- (211) Zr6CuAu surface [Pm-3, cubic]: ML-DFT (r2SCAN) work function Φ 3.6 eV
- (102) MgPtSn surface [Pnma, orthorhombic]: ML-DFT (r2SCAN) work function Φ 4.0 eV
- (100) Ba2AgIrO6 surface [Fm-3m, cubic]: ML-DFT (r2SCAN) work function Φ 3.8 eV
- YHg6RuRh [P4/mmm], (110) surface: ML-DFT (r2SCAN) work function Φ 4.0 eV